FrDySe₂ (10-14) surface in R32, from the bulk band edges / ML-r²SCAN+rVV10 (remark: 4f levels left out) / ionization energy 4.59 eV
BiSb₃S₆ in P2₁/m / ML-r²SCAN+rVV10 / hole mass 1.28 m_e
RuAl(110) on LiF(110) (rock salt structure) / ML-r²SCAN+rVV10 with HSE06 band edges / electron barrier 5.74 eV
rhombohedral BaTiF₆(11-20) contacted by orthorhombic Y₃Ge₅(010) / ML-r²SCAN+rVV10 with HSE06 band edges (remark: this method failed a lab check) / electron barrier 0.52 eV
Al in P63/mmc, dilute Fe solute / ML-r2SCAN / heat of solution from its element -0.31 eV
monoclinic HfO₂(11-1) on a tetragonal Ba₂CaWO₆(110) substrate / ML-r²SCAN+rVV10 (remark: this method failed a lab check) / work of separation 1.64 J/m²
junction between PbHfO₃ and AgNbO₃, pseudomorphic on K₀.₅Ag₀.₅Ta₀.₂₅Nb₀.₇₅O₃(001) / an ML model of a dielectric-dependent hybrid + spin-orbit coupling (remark: this method failed a lab check) / hole barrier from the first layer into the second 0.02 eV
InGaAs₂(001) covered by IrGe / ML-r2SCAN / interface energy 0.97 J/m²
TlPt₂Se₃ in P-3m1, substitutional arsenic on the selenium site (As_Se), growth conditions most conducive to defect formation / ML-r²SCAN with HSE06 band edges (remark: further charges may be stable) / formation energy with Fermi level in mid gap 0.53 eV
junction between AlN and Cd₀.₁₈₇₅Zn₀.₈₁₂₅O, pseudomorphic on GaN(0001) / ML-HSE06 + spin-orbit coupling (remark: this method failed a lab check) / hole barrier from the first layer into the second -0.68 eV
ML WSi₂N₄ on an Ag(110) electrode / ML-r²SCAN+rVV10 / unrelaxed work of separation 0.43 J/m²
Hf2Fe3Ir in R-3m / ML-r2SCAN / plasma frequency 3.42 eV
KMgAlH₆ in P321 / ML-r2SCAN / mean lattice thermal conductivity with one isotope of each element at 300 K by the Boltzmann equation in r2SCAN 6.4 W/(m K)
Mg₂Ti₇Sn₃O₁₉ in P2₁3 / ML-r²SCAN+rVV10 / formation energy -2.90 eV per atom
Fr₈Rb₂Br₅Cl₅ in P1 / ML-r²SCAN+rVV10 / hole mass 7.4 m_e
YLuO₃ in Pnma / ML-r²SCAN+rVV10 / bulk modulus 165 GPa
Mo2SnC in P63/mmc / ML-r2SCAN / formation energy 0.03 eV per atom
cubic C(111) contacted by tetragonal TiAl(101), coincidence cell 4 / ML-r²SCAN+rVV10 with HSE06 band edges (remark: this method failed a lab check) / electron barrier 4.23 eV
Sn₃MgAs in P4/nmm / ML-r²SCAN+rVV10 / bulk modulus 48.9 GPa
bilayer TaFeS4 / ML-r²SCAN+rVV10 (remark: this method failed a lab check) / work of separation 0.339 J/m²
rhodium in nickel at 800 K / ML-r2SCAN / free energy of segregation to grain boundaries -0.24 eV
ML PtSe₂ on an Al(110) electrode / ML-r²SCAN+rVV10 / unrelaxed work of separation 0.85 J/m²
HfRhZn in P-62m / ML-r2SCAN / shear modulus 48.1 GPa
Ag₂HgGeTe₂S₂ in C2, substitutional fluorine on the tellurium site (F_Te), growth conditions most conducive to defect formation / ML-r²SCAN+rVV10 with HSE06 band edges (remark: further charges may be stable) / formation energy with Fermi level in mid gap 0.88 eV